Values estimated by a neural network:

We ran ML-HSE on Rb₂CuVO₄ [C2/c] and found that its predicted band-gap energy is 3.69 eV.
When bilayer MgMoTeO₆ is calculated with ML-r2SCAN+rVV10 (remark: this method failed a lab check), the interlayer separation energy is 0.513 J/m^2.
When Cs₃LaF₆ [P2₁/c] is calculated with ML-r²SCAN, the electron effective mass m* is 0.52 m0.
When bct In (101) on InSe (0001) [P6̄m2] is calculated with ML-r2SCAN+rVV10 (remark: this method failed a lab check), the work of interfacial separation is 0.34 J/m^2.
When Al0.0625Ga0.9375N/In0.1875Al0.4375Ga0.375N on Al0.1875Ga0.8125N(0001) is calculated with ML-HSE06 + spin-orbit coupling (remark: this method failed a lab check), the valence band step from In₀.₁₈₇₅Al₀.₄₃₇₅Ga₀.₃₇₅N to Al₀.₀₆₂₅Ga₀.₉₃₇₅N is 0.02 eV.
We ran ML-r²SCAN on a Sr₃Hf gate electrode on a-Al₂O₃, with 2 interfacial O atoms per nm² (remark: a learned potential made the glass; this method failed a lab check) and found that its effective work function (EWF) is 3.20 eV.
We ran ML-r²SCAN on Hf₄TiPd₃O₁₆ [Immm] and found that its compression modulus is 229 GPa.
When BiZn2VO6 [P-1] is calculated with ML-r2SCAN+rVV10, the shear modulus is 35.6 GPa.
When CsVO₂F₂ [Amm2] is calculated with ML-r²SCAN, the compression modulus is 32.0 GPa.
We ran ML-r²SCAN on Nb₅Te₄/InP (001) and found that its interface energy per unit area is 0.44 J/m^2.
When a-Al–P–Si–Ba–O (16.6 at.% Al, 8.5 at.% P, 8.5 at.% Si, 1.8 at.% Ba and 64.7 at.% O) is calculated with ML-r2SCAN with HSE06's shift (remark: a learned potential made the glass; this method failed a lab check), the predicted Tauc gap energy E_T is 6.82 eV.
When Ca₂Hg₃CdO₆ [P3̄m1] is calculated with ML-HSE, the predicted band-gap energy is 3.01 eV.
When vacancy-mediated oxygen self-diffusion in Zn₂SiO₄ [Pbca] (ion charge: -2, path: the easiest) is calculated with ML-r2SCAN on a learned potential's paths, the migration energy is 1.04 eV.
When a-Zn–Sn–Ga–Hf–O (15.9 at.% Zn, 11.9 at.% Sn, 6.3 at.% Ga, 5.6 at.% Hf and 60.3 at.% O) is calculated with ML-r2SCAN+rVV10 (remark: a learned potential made the glass), the ΔE_f is -2.06 eV atom⁻¹.
When Mn2Zn3Ga10Ru2 [R3] is calculated with ML-r²SCAN (remark: without LO-TO splitting), the ω_max(Γ) is 278 1/cm.
We ran ML-r2SCAN+rVV10 on K3Cu8Te2Se4 [P-3c1] and found that its predicted band-gap energy is 0.00 eV.
We ran ML-HSE on ordered W₀.₉Mo₀.₁O₃ [P2₁/m] and found that its predicted band-gap energy is 2.27 eV.
When the SrSnO₃/LaAlₓIn₁₋ₓO₃ (x = 0.75) heterojunction grown on BaTiO₃(001) is calculated with an ML model of a dielectric-dependent hybrid + spin-orbit coupling (remark: this method failed a lab check), the conduction band step from SrSnO₃ to LaAl₀.₇₅In₀.₂₅O₃ is 2.35 eV.
When amorphous Si46Ge41Al13 oxide is calculated with ML-r2SCAN+rVV10 (remark: a learned potential made the glass), the mass density is 2.88 g/cc.
We ran ML-RPBE on a Mn₄O(112̄6) slab [R3̄] and found that its RPBE-calculated adsorption energy E_ads for OH is -1.01 eV.
We ran ML-r2SCAN+rVV10 on NaH₄I [Immm] and found that its hole effective mass is 1.71 m0.
When a film of hexagonal MoC (112̄0) on tetragonal BaTe₃ (001) is calculated with ML-r2SCAN+rVV10 with HSE06 band edges (remark: this method failed a lab check), the barrier height Φ_Bn is 0.49 eV.
When LiPbRhF6 [P4/nbm] is calculated with ML-HSE, the predicted band-gap energy is 3.89 eV.
When Y7Cl16Bi [P6/mmm] is calculated with ML-r²SCAN, the shear modulus is 12.9 GPa.
When Be₂SnGeAsP₃ [R3c] is calculated with ML-r²SCAN, the electron effective mass m* is 0.34 m0.
When delta-AlO(OH) [Pmn2₁] is calculated with ML-HSE, the formation energy is -2.36 eV atom⁻¹.
We ran ML-r2SCAN+U on MgSnTeO₆ [P3̄1c] (at 300 kelvin) and found that its κ_L (isotopically pure) is 9.4 W/m-K.
We ran ML-r²SCAN on Al₂Ge₂O₇ [P2₁/c] and found that its hole effective mass is 3.8 m0.
When NbPtSi/c-BN (110) is calculated with ML-r²SCAN, the interface energy per unit area is 3.93 J/m^2.
We ran ML-r2SCAN+rVV10 on the Ag (111)/Pt₂Si (101) interface (remark: this method failed a lab check) and found that its work of separation (WoS) is 2.27 J/m^2.
We ran ML-r²SCAN on CaFe₅Ge [Cmcm] and found that its predicted band-gap energy is 0.00 eV.
When a BaNiH₆(101̄4) slab [R3̄m] (from the bulk band edges) is calculated with ML-r²SCAN, the VBM depth below vacuum is 5.65 eV.